Output of a DFT surrogate for real and hypothetical materials

With ML-DFT-r2SCAN, we obtain for BeIn2SiS4 (P2/c, monoclinic) a stiffness coefficient c12 of 14 GPa.